AlGe5N7O2Sr [#1] by ML-r2SCAN => largest longitudinal g 115 mV m/N
LaAu2SnOS3 [P1] by ML-r²SCAN+rVV10 and r²SCAN => largest longitudinal g 135 mV m/N
Ta12WO33 [C2] by ML-r2SCAN => largest longitudinal g 4 mV m/N
BrHHgO [#19] by ML-r2SCAN => largest longitudinal g 26 mV m/N
AgAlPtTe4 [#82] by ML-r²SCAN+rVV10 and r²SCAN => largest longitudinal g 39 mV m/N
Cu2In2PbS5 [#8] by ML-r2SCAN => largest longitudinal g 68 mV m/N
Al3CaO7Y [#35] by ML-r2SCAN => largest longitudinal g 58 mV m/N
Mg9S8Se3 [#7] by ML-r²SCAN+rVV10 and r²SCAN => largest longitudinal g 93 mV m/N
ClHHgO [#19] by ML-r2SCAN => largest longitudinal g 27 mV m/N
Ag2MoSe4 [#121] by ML-r²SCAN+rVV10 and r²SCAN => largest longitudinal g 44 mV m/N
Ba2BiO6V [#36] by ML-r2SCAN => largest longitudinal g 41 mV m/N
Al3LiS14Y6 [#143] by ML-r2SCAN => largest longitudinal g 113 mV m/N
Hg4MgSe5 [#82] by ML-r²SCAN+rVV10 and r²SCAN => largest longitudinal g 52 mV m/N
Ag2Al3Ga3P4Se4 [#115] by ML-r2SCAN => largest longitudinal g 17 mV m/N
BLaS3 [#33] by ML-r2SCAN => largest longitudinal g 46 mV m/N
Ca2O7Te2 [#8] by ML-r2SCAN => largest longitudinal g 71 mV m/N
InSe4SiZn [#4] by ML-r2SCAN => largest longitudinal g 43 mV m/N
Mg3BeS4 [P-43m] by ML-r2SCAN => largest longitudinal g 56 mV m/N
Mn9TeSe6S2 [Pna21] by ML-r²SCAN+rVV10 and r²SCAN => largest longitudinal g 51 mV m/N
Cs3H12IIn6Se4 [#186] by ML-r2SCAN => largest longitudinal g 68 mV m/N
Ac4S3Se3 [#8] by ML-r²SCAN+rVV10 and r²SCAN => largest longitudinal g 44 mV m/N
Al3O7SrY [#35] by ML-r2SCAN => largest longitudinal g 69 mV m/N
TiGeO4 [I-4m2] by ML-r2SCAN => largest longitudinal g 18 mV m/N
PtSn2TiW2 [#216] by ML-r2SCAN => largest longitudinal g 17 mV m/N